At the ML-HSE level, orthorhombic BaCu$_2$O$_4$ (Pbcm, #57) shows a predicted least direct gap of 2.60 eV. According to ML-r2SCAN+U, HfV11O30 (Pm) has a predicted least direct gap of 0.83 eV. According to ML-r²SCAN, Y3Ge5ON9 (Pbcm) has a predicted least direct gap of 2.72 eV. At the ML-HSE level, rhombohedral RbSmSe$_2$ (R-3m, #166) (remark: 4f levels left out) shows a predicted least direct gap of 3.37 eV.